Machine-learning estimates, not calculations

ML-r2SCAN+rVV10 predicts that R-3m Bi2Se3(0001) on R-3m KYS2(0001) has a work of separation per unit area of 0.27 J/m^2.

ML-r2SCAN+rVV10 gives Ta2Se(001) on top of Lu2Si2O7(010) (remark: this method failed a lab check: work of separation) a work of separation per unit area of 0.44 J/m^2.

ML-r2SCAN+rVV10 gives VH2(111) on top of PdAs2(111) a work of separation per unit area of 1.67 J/m^2.

ML-r2SCAN+rVV10 gives IrF3(10-11) on top of Ge(111) a work of separation per unit area of 2.17 J/m^2.

ML-r2SCAN+rVV10 gives ZrSi2(021) on top of ZrRu(110) a work of separation per unit area of 3.57 J/m^2.

ML-r2SCAN+rVV10 gives ZnCO3(10-14) on top of CaPtO3(010) a work of separation per unit area of 1.24 J/m^2.

ML-r2SCAN+rVV10 predicts that BaNbO3(100) on top of SnO2(110) (remark: this method failed a lab check: work of separation) has a work of separation per unit area of 1.85 J/m^2.

ML-r2SCAN+rVV10 gives Pnma CaH2(001) on Pnma LaYO3(110) a work of separation per unit area of 1.22 J/m^2.

ML-r2SCAN+rVV10 gives InTaO4(010) on top of PtS(101) a work of separation per unit area of 0.7 J/m^2.

ML-r2SCAN+rVV10 gives CoSn2(110) on top of Cu(111) a work of separation per unit area of 2.15 J/m^2.

ML-r2SCAN+rVV10 predicts that Fd-3m LaRh2(100) on I-4 Cu2ZnSnS4(100) (remark: this method failed a lab check: work of separation) has a work of separation per unit area of 2.85 J/m^2.

ML-r2SCAN+rVV10 predicts that Ni(110) on top of SrMoO4(001) (remark: this method failed a lab check: work of separation) has a work of separation per unit area of 1.24 J/m^2.

ML-r2SCAN+rVV10 predicts that TiB(101) on top of AlTi4N3(0001) has a work of separation per unit area of 4.66 J/m^2.

ML-r2SCAN+rVV10 predicts that V3S(110) on top of TiSi2(001) [Cmcm] has a work of separation per unit area of 2.78 J/m^2.

ML-r2SCAN+rVV10 gives Sr3BiN(110) on top of Xe(110) a work of separation per unit area of 0.19 J/m^2.

ML-r2SCAN+rVV10 gives Ir4Si5(001) on top of Pt2Ge3(100) a work of separation per unit area of 3.51 J/m^2.

ML-r2SCAN+rVV10 predicts that FePt(101) on top of RuB2(001) has a work of separation per unit area of 3.23 J/m^2.

ML-r2SCAN+rVV10 gives Na2PtO2(011) on top of tetragonal GeO2(110) a work of separation per unit area of 0.95 J/m^2.

ML-r2SCAN+rVV10 gives IrO2(100) on top of KMgF3(110) (remark: this method failed a lab check: work of separation) a work of separation per unit area of 1.78 J/m^2.

ML-r2SCAN+rVV10 gives NbAs(001) on top of LaH2(111) a work of separation per unit area of 2.67 J/m^2.

ML-r2SCAN+rVV10 gives VB2(10-11) on top of Ti5Al2C3(0001) a work of separation per unit area of 4.7 J/m^2.

ML-r2SCAN+rVV10 gives ZnIn2Te4(100) on top of MgGeAs2(001) a work of separation per unit area of 1.07 J/m^2.

ML-r2SCAN+rVV10 gives a Fe(110) coating on TiC(110) (remark: this method has passed no lab check, and failed one on pairs that react) an interface separation energy of 4.68 J/m^2.

ML-r2SCAN+rVV10 gives V3B2(110) on top of Ag(100) a work of separation per unit area of 3.23 J/m^2.

ML-r2SCAN+rVV10 predicts that TaB2(10-12) on top of NbP(101) has a work of separation per unit area of 3.2 J/m^2.

ML-r2SCAN+rVV10 gives SrTiN2(001) on top of MgGeP2(100) a work of separation per unit area of 0.96 J/m^2.

ML-r2SCAN+rVV10 predicts that 4H SiC(0001)A on top of Rb2O(111) has a work of separation per unit area of 0.57 J/m^2.

ML-r2SCAN+rVV10 predicts that Yb(111) on top of Ti3InN(111) has a work of separation per unit area of 2.08 J/m^2.

ML-r2SCAN+rVV10 predicts that RuB2(110) on top of Ta(110) has a work of separation per unit area of 5.44 J/m^2.

ML-r2SCAN+rVV10 gives F-43m BeS(100) on P213 OsSi(110) a work of separation per unit area of 1.48 J/m^2.

ML-r2SCAN+rVV10 predicts that R-3m Bi(0001) on Cmcm Pd3Te2(021) has a work of separation per unit area of 1.05 J/m^2.

ML-r2SCAN+rVV10 gives PrH2(111) on top of RhTe(10-11) a work of separation per unit area of 2.12 J/m^2.